{"compound": "ZnSe/Si0.125Ge0.84375Sn0.03125 on Si0.25Ge0.75(001)", "method": "ML-HSE06+SOC", "remark": "this method failed a lab check", "electron barrier from the first layer into the second [eV]": 0.01}